Machine-learning estimates, not calculations

a film of TiCoSb(110) on Sr3GeO(100) was studied in ML-estimated r²SCAN+rVV10, where its W_sep equals 1.33 J/m². Within ML-estimated r²SCAN+rVV10, YAlO3(100) (orthorhombic perovskite structure) covered by V(110) (remark: this method failed a lab check: a work of adhesion's change between two substrates) is found to have a W_sep of 2.33 J/m². KCl(001) (rock salt structure) covered by Bi(0001) was studied in ML-estimated r²SCAN+rVV10 (remark: this method failed a lab check: a work of adhesion's change between two substrates), where its W_sep equals 0.19 J/m². Within ML-estimated r²SCAN+rVV10, a film of CsICl2(01-12) on Si(110) is found to have a W_sep of 1.5 J/m². F-43m ZrCoBi(110) on P21/m HfS3(001) was studied in ML-estimated r²SCAN+rVV10, where its W_sep equals 1.26 J/m². a film of PdGe(101) on PdSi(101) was studied in ML-estimated r²SCAN+rVV10, where its W_sep equals 3.03 J/m². Within ML-estimated r²SCAN+rVV10, a film of Pb(100) on MoSi2(101) is found to have a W_sep of 1.55 J/m². Within ML-estimated r²SCAN+rVV10, SiC(10−10) (4H structure) covered by Os(0001) (remark: this method failed its lab check) is found to have a W_sep of 3.39 J/m². O-terminated PtCoO2(01−11) (delafossite structure) covered by TiAl(101) was studied in ML-estimated r²SCAN+rVV10 (remark: this method has passed no lab check, and failed one on pairs that react), where its W_sep equals 4.55 J/m². Within ML-estimated r²SCAN+rVV10, a film of Ti3AlC2(0001) on CuAlSe2(101) (remark: this method failed a lab check: work of separation) is found to have a W_sep of 2.49 J/m². Fd-3m MgCu2(100) on Fm-3m LiBr(100) was studied in ML-estimated r²SCAN+rVV10 (remark: this method failed a lab check: work of separation), where its W_sep equals 0.4 J/m². Within ML-estimated r²SCAN+rVV10, F-43m ThNiSn(110) on Fddd Ag2SO4(011) is found to have a W_sep of 1.94 J/m². Within ML-estimated r²SCAN+rVV10, I-42d CuInSe2(110) on Pnma LaInO3(100) is found to have a W_sep of 1.06 J/m². Fm-3m ErSb(100) on Pa-3 MgTe2(100) was studied in ML-estimated r²SCAN+rVV10 (remark: this method failed a lab check: work of separation), where its W_sep equals 0.56 J/m². a film of PrN(100) on Ba4Sb2O(001) was studied in ML-estimated r²SCAN+rVV10, where its W_sep equals 0.65 J/m². Within ML-estimated r²SCAN+rVV10, R-3m PdCoO2(01-12) on Pnnm OsAs2(010) (remark: this method failed a lab check: work of separation) is found to have a W_sep of 1.54 J/m².